Approximate values from a learned model (not simulated directly):

When rhodium monosilicide (#65) is calculated with ML-r2SCAN meta-GGA, the Drude plasma energy ħΩ_p is 3.35 eV.
We ran ML-r2SCAN meta-GGA on the ZnFeCoNi(100) surface (#119) and found that its surface energy is 2.14 J/m^2.
We ran ML-r2SCAN meta-GGA on Sc2Ti2CuSnSb2O15 (#14) (at 300 K) and found that its κL (isotopically pure) is 6.5 W m⁻¹ K⁻¹.
We ran ML-r2SCAN+rVV10 on Pm-3n V3Sb(111) on I4/mcm CuAl2(110) (remark: this method failed a lab check) and found that its work of separation is 3.84 J/m^2.
We ran ML-r2SCAN meta-GGA on Y3ThFe8 (R3m) and found that its shear modulus is 40.0 GPa.
We ran ML-r2SCAN meta-GGA on amorphous SiO2/HfO2 with a mixed-oxide dipole layer (50% B, 50% V) (remark: a learned potential made the glass; this method failed a lab check; the HfO2 is largely crystalline) and found that its threshold-voltage change (ΔVTH) is -0.195 V.
When a dilute Ta solute in Mn (I41/amd) is calculated with ML-r2SCAN meta-GGA, the dissolution energy from the elemental solute is -0.02 eV.
We ran ML-r2SCAN meta-GGA on Zr5Pb3 on InAlAs2(110) and found that its γ_int is -0.22 J/m^2.
We ran ML-r2SCAN meta-GGA on the (101) surface of LaMg4Ga (I422) and found that its work function φ is 3.39 eV.
When KCeGeS4 (#4) is calculated with ML-r2SCAN+rVV10 and HSE06, the total (electronic + ionic) dielectric constant is 9.9.
When NiTi on amorphous HfO2 with 2 O/nm² between them is calculated with ML-r2SCAN meta-GGA (remark: a learned potential made the glass), the unrelaxed work of adhesion is 3.72 J/m^2.
When the (10-1) surface of Ta7Se2S (C2/m) is calculated with ML-r2SCAN+rVV10, the surface energy is 0.96 J/m^2.
We ran ML-r2SCAN meta-GGA on Nb2Pd3Cu (#25) and found that its electrical resistivity at 300 K is 16.2 uOhm cm.
When a neutral Nb vacancy in Nb4SiC2P (P-6m2) (Nb-rich) is calculated with ML-r2SCAN meta-GGA, the defect formation enthalpy ΔHf is 3.33 eV.
When the bismuth telluride monolayer/antimony(0001) interface is calculated with ML-r2SCAN+rVV10 with HSE06 band edges (remark: this method failed a lab check), the electron barrier height is -0.66 eV.
When the Mg2Rh2Sn(11-1) surface (#15) is calculated with ML-r2SCAN meta-GGA, the surface energy is 1.20 J/m^2.
When MoNi3As3 (#57) is calculated with ML-r2SCAN+rVV10, the ΔHf is -0.26 eV/atom.
We ran an ML model of a dielectric-dependent hybrid+SOC on La0.5Y0.5Al0.5Ga0.5O3/LaGa0.25Sc0.75O3 on SrTiO3(001) (remark: this method failed a lab check) and found that its conduction band step from La0.5Y0.5Al0.5Ga0.5O3 to LaGa0.25Sc0.75O3 is -0.18 eV.
When Mg2BeS3 (#2) is calculated with ML-r2SCAN meta-GGA, the ΔHf is -1.42 eV/atom.
When La2ScSi3 (#69) is calculated with ML-r2SCAN meta-GGA, the ΔHf is -0.79 eV/atom.
We ran ML-r2SCAN meta-GGA on Na5Dy3Zn2O9 (#74) (at 300 K) and found that its κL (isotopically pure) is 3.12 W m⁻¹ K⁻¹.
We ran ML-r2SCAN meta-GGA on a pentatitanium trisilicide/gallium nitride (000-1) Schottky junction and found that its γ_int is 0.45 J/m^2.
When AlAu on amorphous Al2O3 with 4.5 O/nm² between them is calculated with ML-r2SCAN meta-GGA (remark: a learned potential made the glass; this method failed a lab check), the EWF is 4.30 eV.
When In0.625Al0.1875Ga0.1875As/In0.0625Ga0.9375As0.0625P0.9375 on InP(001) is calculated with ML-HSE06+SOC (remark: this method failed a lab check), the conduction band step from In0.625Al0.1875Ga0.1875As to In0.0625Ga0.9375As0.0625P0.9375 is 0.26 eV.
We ran ML-r2SCAN+rVV10 with HSE06 band edges on the nickel(111)/scheelite-type barium tungstate (001) interface and found that its electron barrier height is 2.07 eV.
We ran ML-r2SCAN+rVV10 on a-In0.58Hf0.2Sn0.14Al0.08O1.67 (remark: a learned potential made the glass) and found that its formation energy is -2.31 eV/atom.
We ran ML-r2SCAN with HSE06 band edges on Tl on Pb's site in Cs2Pb2O3 (I213) (in the growth that favours it most) (remark: further charges may be stable) and found that its formation energy with the Fermi level at midgap is 0.16 eV.
When SrCaSn2O6 (#26) is calculated with ML-r2SCAN meta-GGA, the clamped-ion permittivity ε∞ computed with the r2SCAN functional is 3.95.
We ran an ML model of a dielectric-dependent hybrid+SOC on LaScO3/K0.5Ag0.5Ta0.75Sb0.25O3 on LaScO3(001) (remark: this method failed a lab check) and found that its conduction band step from LaScO3 to K0.5Ag0.5Ta0.75Sb0.25O3 is -2.35 eV.
We ran ML-r2SCAN+rVV10 on the lithium(110)/fluorite-type lead fluoride (111) interface (remark: this method failed a lab check) and found that its work of separation is 1.33 J/m^2.
We ran ML-r2SCAN, quasi-harmonic to first order on NaTa2C3 (#11) and found that its αV/3 at 300 K (r2SCAN) is 8.7 ×10⁻⁶ K⁻¹.
We ran ML-r2SCAN meta-GGA on a dilute Ti solute in hafnium metal (#194) and found that its dissolution energy from the elemental solute is 0.21 eV.